Values estimated by a neural network for real and hypothetical materials (not first-principles results):

When C3H2K2O5 [#14] (at 300 K) is calculated with ML-r2SCAN+rVV10, the phonon thermal conductivity of the isotopically pure crystal is 1.0 W/m-K. When La4Al3B9S24 [Imm2] (at 300 K) is calculated with ML-r²SCAN, the phonon thermal conductivity of the isotopically pure crystal is 2.5 W/m-K. We ran ML-r²SCAN on In8W7Se22 [P-6] (at 300 K) and found that its phonon thermal conductivity of the isotopically pure crystal is 5 W/m-K. We ran ML-r2SCAN+rVV10 on Ag2InGaTe4 [#82] (at 300 K) and found that its phonon thermal conductivity of the isotopically pure crystal is 1.5 W/m-K. When SrCa2Bi2 [#164] (at 300 K) is calculated with ML-r2SCAN+rVV10, the phonon thermal conductivity of the isotopically pure crystal is 2.7 W/m-K. When Hg4SiS6 [#81] is calculated with ML-r²SCAN, the isotope-pure κph at T = 300 K, averaged over directions (BTE, r2SCAN) is 0.5 W/m-K. We ran ML-r²SCAN on MgSc2F8 [#12] and found that its isotope-pure κph at T = 300 K, averaged over directions (BTE, r2SCAN) is 6 W/m-K. When YHf2Co2PdSb3 [#44] is calculated with ML-r²SCAN, the isotope-pure κph at T = 300 K, averaged over directions (BTE, r2SCAN) is 8 W/m-K.